| Compound | Symmetry | System | Functional | Result |
|---|---|---|---|---|
| Cr6US8 | R-3 | - | ML-r2SCAN | formation energy -1.1 eV/atom |
| tetragonal Ir2La3B2N3 | I4/mmm, tetragonal | (001) face | ML-r2SCAN | surface energy 0.9 J/m2 |